# ML estimates for possibly hypothetical materials (not simulated directly)

compound  space group  theory  estimated band gap [eV]
Tl2KMn2Cl7  I4/mmm  ML-HSE  4.80
Ba<sub>5</sub>NbN<sub>5</sub>  Pbcm  ML-HSE  1.95